# ML estimates for materials that may not exist (not calculations)

We ran ML-r²SCAN on Fe6BeSi12 (space group C2/m) and found that its shear modulus μ is 132 GPa.

When monoclinic Sn$_{4}$PdP$_{2}$ (space group P2/m) is calculated with ML-r²SCAN, the shear modulus μ is 28.8 GPa.

We ran ML-r²SCAN on BaCaSn3 (space group Ibam) and found that its shear modulus μ is 16.8 GPa.

We ran ML-r²SCAN on cubic Al$_{7}$Sr$_{8}$ (space group P2$_{1}$3) and found that its shear modulus μ is 19.4 GPa.

We ran ML-r²SCAN on rhombohedral ZrSc$_{3}$Li$_{3}$S$_{8}$ (space group R$\bar{3}$m) and found that its shear modulus μ is 33.8 GPa.

We ran ML-r²SCAN on orthorhombic Ni$_{7}$Zn$_{2}$Al$_{2}$Sr (space group Fmmm) and found that its shear modulus μ is 57 GPa.

We ran ML-r²SCAN on Y2OSeF2 (space group P63/m) and found that its shear modulus μ is 51 GPa.

We ran ML-r²SCAN on tetragonal GaIn$_{5}$Sr (space group P4/mmm) and found that its shear modulus μ is 15.0 GPa.